Estimated by a model fitted to DFT

When a P63/mmc Sr(0001)/C2/m TaAs2(20-1) junction is calculated with ML-r2SCAN+rVV10, the ideal work of separation is 2.25 J/m². When a Pca21 CoAsS(010)/I41/amd TiO2(112) junction is calculated with ML-r2SCAN+rVV10, the ideal work of separation is 0.95 J/m². We ran ML-r2SCAN+rVV10 on a P63/mcm Zr5Si3(10-10)/Pnnm RuSb2(110) junction (remark: this method failed a lab check: work of separation) and found that its ideal work of separation is 2.73 J/m². We ran ML-r2SCAN+rVV10 on a Cmcm YGe3(001)/Fm-3m ErAs(100) junction and found that its ideal work of separation is 1.13 J/m². When a Fm-3m Ag(111)/Fm-3m NiSi2(110) junction is calculated with ML-r2SCAN+rVV10, the ideal work of separation is 1.97 J/m². When a P-62m TaN(11-20)/I4/mmm K2UO4(001) junction is calculated with ML-r2SCAN+rVV10 (remark: this method failed a lab check: work of separation), the ideal work of separation is 0.46 J/m². When Pt(001) on YAlO3(010) (orthorhombic perovskite structure) is calculated with ML-r2SCAN+rVV10 (remark: this method failed a lab check: a work of adhesion's change between two substrates), the ideal work of separation is 2.41 J/m². We ran ML-r2SCAN+rVV10 on a Fd-3m ZrMo2(110)/Fm-3m ScB12(100) junction and found that its ideal work of separation is 5.11 J/m². When a Fm-3m LiCl(100)/F-43m CdS(110) junction is calculated with ML-r2SCAN+rVV10, the ideal work of separation is 0.25 J/m². We ran ML-r2SCAN+rVV10 on an I4/mmm In(110)/I41/a BaMoO4(101) junction (remark: this method failed a lab check: work of separation) and found that its ideal work of separation is 0.42 J/m². We ran ML-r2SCAN+rVV10 on Sr(001) on LiNbO3(11−20) (remark: this method failed a lab check: a work of adhesion's change between two substrates) and found that its ideal work of separation is 1.48 J/m². We ran ML-r2SCAN+rVV10 on a C2/m CoGe(001)/I4/mmm Gd2BiO2(001) junction and found that its ideal work of separation is 2.66 J/m². We ran ML-r2SCAN+rVV10 on a Fd-3m LuRh2(110)/Fm-3m KF(100) junction (remark: this method failed a lab check: work of separation) and found that its ideal work of separation is 0.8 J/m². We ran ML-r2SCAN+rVV10 on Ru(0001) on α-cristobalite-type SiO2(001) (remark: this method failed a lab check: a work of adhesion's change between two substrates) and found that its ideal work of separation is 2.11 J/m². We ran ML-r2SCAN+rVV10 on Mg(0001) on Zr-terminated Zr2SnC(0001) (remark: this method has passed no lab check, and failed one on pairs that react) and found that its ideal work of separation is 2.4 J/m². We ran ML-r2SCAN+rVV10 on Ce(001) on PtSi(210) (remark: this method has passed no lab check, and failed one on pairs that react) and found that its ideal work of separation is 3.33 J/m².